rhombohedral dysprosium oxyfluoride / ML-r2SCAN shifted to the HSE06 gap / real part of the refractive index for E ∥ c at 589 nm: 1.81